Neural-network predictions for real and hypothetical materials (not first-principles results):

Crystal; Space group; Functional; Result
Br2Cl6KNY2; P-1; ML-r²SCAN+rVV10; hole density of states mass 9.3 m_e
Al4LaSr; F-43m; ML-r²SCAN; plasmonic quality −ε1/ε2 at 633 nm 0.21
AgAu5Cu6; Cmmm; ML-r²SCAN; mean interband ε2 from 800 to 2500 nm 9.9
C3TaV5; C2/m; ML-r²SCAN; interband ε2 (5 eV) 10.5